Predictions of a model fitted to DFT for materials that may not exist (not first-principles results).

Q: What does ML-r2SCAN meta-GGA give for CaTiP2O8 (space group P-3m1)?
A: The formation energy is -2.9 eV/atom.

Task: estimate the ML-r2SCAN meta-GGA result for ordered WTi$_{0.9375}$Hf$_{0.0625}$ (space group #8).
Answer: formation energy 0.0 eV/atom

Task: estimate the ML-r2SCAN meta-GGA result for Sr$_{4}$Rh$_{9}$Ga$_{5}$ (space group #166).
Answer: formation energy -0.6 eV/atom

Q: What does ML-r2SCAN meta-GGA give for TaTi$_{10}$Cu$_{4}$Pd$_{12}$ (space group #198)?
A: The formation energy is -0.4 eV/atom.